# Approximate values from a learned model for possibly hypothetical materials (not first-principles results)

Calculations on Si0.58Ta0.34Ti0.08O2.17 glass with ML-DFT (r2SCAN) (remark: a learned potential made the glass) yield a ΔEf of -2.93 eV/atom.
Calculations on InZr8 (I4/mmm) with ML-DFT (r2SCAN) yield a formation energy per atom of -0.08 eV/atom.
With ML-DFT (r2SCAN), we obtain for amorphous Ni61B28Ti11 (remark: a learned potential made the glass) a mass density of 7.53 g/cc.
With ML-hybrid DFT (HSE06), we obtain for RuAg6H12 (R-3) a predicted bandgap energy of 0.00 eV.
Calculations on LiInC2O6 (R-3) with ML-DFT (r2SCAN) yield a conduction-band effective mass of 0.92 m_0.
Calculations on silicon zirconium oxynitride glass (Zr/(Si+Zr) = 0.22, N/(N+O) = 0.3) with ML-r2SCAN+rVV10 (remark: a learned potential made the glass) yield an energy of formation of -2.45 eV/atom.
Calculations on a lithium atom occupying a calcium lattice site (LiCa) in CaIn2O4 (calcium indate) (Fd-3m) with ML-hybrid DFT (HSE06) (remark: further charges may be stable) yield a trap level Et − Ev (0/−) of 0.77 eV.
With ML-HSE06+SOC, we obtain for AlAs0.8125Sb0.1875/In0.8125Al0.1875As on GaAs(001) (remark: this method failed a lab check) a valence band offset ΔEv (positive if lower in the second layer) of -0.33 eV.
With ML-hybrid DFT (HSE06), we obtain for Sm on Sn's site in BeSnP2 (I-42d) (remark: further charges may be stable; 4f levels left out) a trap level Et − Ev (0/−) of 0.14 eV.
Calculations on rhombohedral LaCuO2(01-12) on cubic SrN2O6(100), lattice match 2 with ML-r2SCAN+rVV10 with HSE06 band edges yield a valence band offset ΔEv (positive if lower in the substrate) of 3.43 eV.
Calculations on Nb4BeC2S4 (P2/m) with ML-hybrid DFT (HSE06) yield a predicted bandgap energy of 0.00 eV.
Calculations on Ta6As5 (P-1) with ML-DFT (r2SCAN) yield an electrical resistivity at 300 K of 93 μΩ·cm.